# Approximate values from a learned model for known or invented materials (not first-principles results)

amorphous Si25.2Al7.3La2.4O65
functional: ML-r2SCAN meta-GGA
remark: a learned potential made the glass
predicted band gap E_g including band-tail states: 4.43 eV

amorphous gallium-arsenic-antimony-selenium-sulfur (8 at.% Ga, 21 at.% As, 22 at.% Sb, 30 at.% Se and 19 at.% S)
functional: ML-r2SCAN+D3
remark: a learned potential made the glass
predicted E_gap (excl. tail states): 1.54 eV

amorphous gallium-germanium-tellurium (20 at.% Ga, 34 at.% Ge and 46 at.% Te)
functional: ML-r2SCAN+D3
remark: a learned potential made the glass
predicted E_gap (excl. tail states): 1.15 eV

amorphous Al19.2Si15.8Y1.8O63.2
functional: ML-r2SCAN meta-GGA
remark: a learned potential made the glass
predicted band gap E_g including band-tail states: 4.50 eV

amorphous silicon-arsenic-selenium-sulfur (8 at.% Si, 43 at.% As, 22 at.% Se and 27 at.% S)
functional: ML-HSE06 hybrid DFT
remark: a learned potential made the glass
predicted E_gap (excl. tail states): 2.39 eV

amorphous Hf14.8Ge14La9.1O43.4N18.6
functional: ML-r2SCAN meta-GGA
remark: a learned potential made the glass
predicted band gap E_g including band-tail states: 3.02 eV

amorphous Si15.2La12.6Al9.2O63
functional: ML-HSE06 hybrid DFT
remark: a learned potential made the glass
predicted band gap E_g including band-tail states: 5.65 eV

amorphous Al17.7Si11.7Sc8.3O62.3
functional: ML-HSE06 hybrid DFT
remark: a learned potential made the glass
predicted band gap E_g including band-tail states: 5.55 eV

amorphous Al60Mg21Ti10Si9 oxide
functional: ML-HSE06 hybrid DFT
remark: a learned potential made the glass
predicted band gap E_g including band-tail states: 4.60 eV

amorphous Si53Sc47 oxide
functional: ML-r2SCAN meta-GGA
remark: a learned potential made the glass
predicted band gap E_g including band-tail states: 4.30 eV

amorphous silicon-antimony-selenium-sulfur (17 at.% Si, 29 at.% Sb, 31 at.% Se and 23 at.% S)
functional: ML-HSE06 hybrid DFT
remark: a learned potential made the glass
predicted E_gap (excl. tail states): 2.15 eV

amorphous Sb38Ta37La25 oxide
functional: ML-r2SCAN meta-GGA
remark: a learned potential made the glass
predicted band gap E_g including band-tail states: 3.48 eV

amorphous germanium-silicon-arsenic-sulfur (36 at.% Ge, 35 at.% Si, 9 at.% As and 20 at.% S)
functional: ML-HSE06 hybrid DFT
remark: a learned potential made the glass
predicted E_gap (excl. tail states): 1.80 eV

amorphous Si27Y6.8Ti1.8O58N6.4
functional: ML-r2SCAN meta-GGA
remark: a learned potential made the glass
predicted band gap E_g including band-tail states: 3.02 eV

amorphous germanium-silicon-selenium (7 at.% Ge, 12 at.% Si and 81 at.% Se)
functional: ML-HSE06 hybrid DFT
remark: a learned potential made the glass
predicted E_gap (excl. tail states): 2.45 eV

amorphous Si29.9Al2.4Ti2.1O61.7N3.9
functional: ML-r2SCAN meta-GGA
remark: a learned potential made the glass
predicted band gap E_g including band-tail states: 2.96 eV

amorphous Si27.2Sr5.6Ta2.1O65.2
functional: ML-HSE06 hybrid DFT
remark: a learned potential made the glass
predicted band gap E_g including band-tail states: 5.33 eV

amorphous Si53Ta47 oxynitride with 34% N
functional: ML-r2SCAN meta-GGA
remark: a learned potential made the glass
predicted band gap E_g including band-tail states: 2.43 eV

amorphous S69Ta31 oxynitride with 22% N
functional: ML-r2SCAN meta-GGA
remark: a learned potential made the glass
predicted band gap E_g including band-tail states: 2.43 eV

amorphous Si13.1Ti9.9Al9.9Y2.5O64.6
functional: ML-r2SCAN meta-GGA
remark: a learned potential made the glass
predicted band gap E_g including band-tail states: 3.18 eV

amorphous Ge30.8Al3O66.2
functional: ML-r2SCAN meta-GGA
remark: a learned potential made the glass
predicted band gap E_g including band-tail states: 3.73 eV

amorphous La20.8Al13.8Ta3.8O61.5
functional: ML-r2SCAN meta-GGA
remark: a learned potential made the glass
predicted band gap E_g including band-tail states: 4.13 eV

amorphous Al20.6Y8.4Si7.3Ti1.9O61.8
functional: ML-r2SCAN meta-GGA
remark: a learned potential made the glass
predicted band gap E_g including band-tail states: 3.55 eV

amorphous aluminum-germanium-arsenic-sulfur (13 at.% Al, 18 at.% Ge, 23 at.% As and 46 at.% S)
functional: ML-HSE06 hybrid DFT
remark: a learned potential made the glass
predicted E_gap (excl. tail states): 2.40 eV

amorphous germanium-arsenic-tellurium-selenium (7 at.% Ge, 24 at.% As, 17 at.% Te and 52 at.% Se)
functional: ML-HSE06 hybrid DFT
remark: a learned potential made the glass
predicted E_gap (excl. tail states): 1.96 eV

amorphous germanium-antimony-sulfur (22 at.% Ge, 14 at.% Sb and 64 at.% S)
functional: ML-r2SCAN+D3
remark: a learned potential made the glass
predicted E_gap (excl. tail states): 2.29 eV

amorphous gallium-silicon-antimony-tellurium (6 at.% Ga, 9 at.% Si, 6 at.% Sb and 79 at.% Te)
functional: ML-HSE06 hybrid DFT
remark: a learned potential made the glass
predicted E_gap (excl. tail states): 1.30 eV

amorphous Ga36.3Ta4.3Al2.1O34.9N22.3
functional: ML-HSE06 hybrid DFT
remark: a learned potential made the glass
predicted band gap E_g including band-tail states: 3.25 eV

amorphous Si20Al10.4Sr4.8Y1.8O63
functional: ML-HSE06 hybrid DFT
remark: a learned potential made the glass
predicted band gap E_g including band-tail states: 5.62 eV

amorphous germanium-silicon-tellurium-selenium (18 at.% Ge, 29 at.% Si, 10 at.% Te and 43 at.% Se)
functional: ML-HSE06 hybrid DFT
remark: a learned potential made the glass
predicted E_gap (excl. tail states): 2.08 eV

amorphous Al28.1Si7.3La3.1O61.5
functional: ML-HSE06 hybrid DFT
remark: a learned potential made the glass
predicted band gap E_g including band-tail states: 5.44 eV

amorphous Sr24Si20.5O36.6N18.9
functional: ML-HSE06 hybrid DFT
remark: a learned potential made the glass
predicted band gap E_g including band-tail states: 3.48 eV